ScIn3/aluminum arsenide (110) interface / ML-r²SCAN with HSE06 band edges (remark: this method failed a lab check) / ΦBn: 0.73 eV
HfNi2Ga on AlGaN2(10-10) / ML-r²SCAN with HSE06 band edges (remark: this method failed a lab check) / ΦBn: 1.66 eV
rhenium diboride/indium arsenide (100) interface / ML-r²SCAN with HSE06 band edges (remark: this method failed a lab check) / ΦBn: -0.46 eV
Mo3Ge/silicon (100) interface, with segregated Au / ML-r²SCAN with HSE06 band edges (remark: this method failed a lab check) / ΦBn: 0.58 eV
Pd3Pb/aluminum nitride (0001) interface / ML-r²SCAN with HSE06 band edges (remark: this method failed a lab check) / ΦBn: 2.62 eV
PdSn4/In2AsP (110) interface / ML-r²SCAN with HSE06 band edges (remark: this method failed a lab check) / ΦBn: 0.02 eV
HfPt3/6H-SiC (000-1) interface / ML-r²SCAN with HSE06 band edges (remark: this method failed a lab check) / ΦBn: 0.88 eV
Mg2Au on Ge(110) / ML-r²SCAN with HSE06 band edges (remark: this method failed a lab check) / ΦBn: 0.63 eV
zirconium dodecaboride/SiGe (110) interface / ML-r²SCAN with HSE06 band edges (remark: this method failed a lab check) / ΦBn: 0.60 eV
YRh/CdZnTe2 (001) interface / ML-r²SCAN with HSE06 band edges (remark: this method failed a lab check) / ΦBn: 0.31 eV
ScAg on InP(110) / ML-r²SCAN with HSE06 band edges (remark: this method failed a lab check) / ΦBn: 0.16 eV
ErGa2 on diamond(111) / ML-r²SCAN with HSE06 band edges (remark: this method failed a lab check; 4f levels left out) / ΦBn: 4.01 eV
Zr3Cu4Si2/6H-SiC (000-1) interface / ML-r²SCAN with HSE06 band edges (remark: this method failed a lab check) / ΦBn: 0.65 eV
niobium diboride/N-terminated diamond (100) interface / ML-r²SCAN with HSE06 band edges (remark: this method failed a lab check) / ΦBn: 3.36 eV
TiCo3 on SiGe(110) / ML-r²SCAN with HSE06 band edges (remark: this method failed a lab check) / ΦBn: 0.62 eV
La2Sn5/6H-SiC (0001) interface / ML-r²SCAN with HSE06 band edges (remark: this method failed a lab check) / ΦBn: 1.04 eV